Formula, Method, Interface dipole Δ [eV]
LaP(100) on a KErS2(0001) substrate, ML-r2SCAN+rVV10, 1.85
GaAs(110) on an AgAlSe2(110) substrate, ML-r2SCAN+rVV10, -0.16